Neural-network predictions for possibly hypothetical materials (not simulated directly):

Within ML-r2SCAN, the crystalline Nb3Mo/Al2O3 interface, interfacial oxygen 2 nm⁻² (remark: a learned potential made the glass) is found to have a W_sep (unrelaxed) of 2.4 J/m^2.

Within ML-HSE06+SOC, AlSb0.0625As0.9375/MgSe0.3125S0.6875, strained to GaAs (110) (remark: this method failed a lab check) is found to have an Ev(AlAs0.9375Sb0.0625) - Ev(MgS0.6875Se0.3125) of 2.1 eV.

Within ML-r²SCAN+rVV10 with HSE06 band edges, YSi(001) on top of rhombohedral CuAlO2(01-12) (remark: this method failed a lab check) is found to have a Schottky barrier height for electrons of 1.1 eV.

A dilute Mg dopant in rhenium (Re) (P6_3/mmc, No. 194) was studied in ML-r2SCAN, where its E_sol relative to the pure solute element equals 1.4 eV.

U2Zr3Si4 (P2_1/c, No. 14) was studied in ML-r2SCAN, where its K0 equals 114 GPa.

Hf0.6Ti0.4O1.45N0.36 deposited on InP was studied in ML-r²SCAN with hybrid band edges (remark: a learned potential made the glass; this method failed a lab check), where its conduction band offset (Hf0.6Ti0.4O1.45N0.36 relative to InP) equals 1.5 eV.

Within ML-r²SCAN+rVV10 with HSE06 band edges, YSe(100) on top of CdCl2(0001) (remark: this method failed a lab check) is found to have a Schottky barrier height for electrons of 0.1 eV.

Within ML-HSE06, LiGaHf2N4 (I-4, No. 82) is found to have an estimated Eg of 3.7 eV.

Pa4NiPt3 (P-1, No. 2) was studied in ML-r2SCAN, where its Drude plasma energy ħΩ_p equals 3.0 eV.

Within ML-r²SCAN+rVV10, amorphous HfLaAlOxNy (Hf:La:Al = 57:33:10, O:N = 57:43) (remark: a learned potential made the glass) is found to have an energy of formation of -2.8 eV per atom.

Within ML-HSE06, F2S (P4_32_12, No. 96) is found to have an ε_inf of 2.4.

Within ML-r²SCAN+rVV10, amorphous Ti0.47Hf0.29Ga0.24O1.88 (remark: a learned potential made the glass) is found to have an elastic modulus of 127 GPa.

amorphous Ti54Al32P14 oxide was studied in ML-r²SCAN+rVV10 (remark: a learned potential made the glass), where its energy of formation equals -3.1 eV per atom.

Within ML-HSE06, CdGa7Zn7PbAs16 (C2, No. 5) is found to have an estimated Eg of 0.0 eV.

A dilute Ga dopant in copper (Cu) was studied in ML-r2SCAN, where its E_sol relative to the pure solute element equals -0.4 eV.

LaH2 on Si(111), with segregated Zn was studied in ML-r²SCAN with HSE06 band edges (remark: this method failed a lab check), where its Schottky barrier height for electrons equals 0.3 eV.

A (20-21) slab of potassium diselenide (K2Se2) (P-62m, No. 189) was studied in ML-r2SCAN, where its specific surface energy equals 0.3 J/m^2.

Within ML-r²SCAN+rVV10 with HSE06 band edges, hexagonal La(0001) on top of Nb2O5(100) (remark: this method failed a lab check) is found to have a Schottky barrier height for electrons of 0.2 eV.

amorphous Ca33Ba32Ni28P7 oxide was studied in ML-r²SCAN with HSE06's shift (remark: a learned potential made the glass; this method failed a lab check), where its estimated Tauc-plot optical bandgap equals 4.0 eV.

NiGaAs4 (I4_1/amd, No. 141) was studied in ML-r2SCAN, where its G equals 35 GPa.

the crystalline WZrC2/HfO2 interface was studied in ML-r2SCAN (remark: a learned potential made the glass; this method failed a lab check), where its gate electrode EWF equals 4.0 eV.

Within ML-r²SCAN with HSE06 band edges, a Ba-on-O antisite (BaO) in K2Ba2O3 (R-3m, No. 166) (remark: further charges may be stable) is found to have a charge-state transition level (0/−) referenced to the VBM of 3.2 eV.

Within ML-r2SCAN, lead arsenite (PbAs2O4) (P4_2/mbc, No. 135) is found to have a low-frequency dielectric constant of 12.

a Mg3Al(310) slab (Pm-3m, No. 221) was studied in ML-LDA, where its electron work function equals 3.9 eV.